Machine-learning estimates, not calculations

Within ML-HSE06, substitutional S on the N site and a single Nb atom replacing Si side by side in orthorhombic Si2N2O is found to have a binding energy for all-neutral constituents of 2.58 eV.
Within ML-predicted HSE06, a single O atom replacing N next to substitutional B on the Al site in wurtzite AlN in P63mc is found to have a binding energy for all-neutral constituents of 0.9 eV.
Fe on Al's site next to In on Al's site in α-Al2O3 in R-3c was studied in ML-estimated HSE06, where its binding energy (positive if they attract) (Fe_Al(-2) + In_Al(-1) → Fe_Al–In_Al(-3)) equals 0.13 eV.
I substituting for Te and a single Y atom replacing Zn side by side in cubic ZnTe was studied in ML-estimated HSE06, where its binding energy (positive if they attract) (between neutral defects) equals 0.99 eV.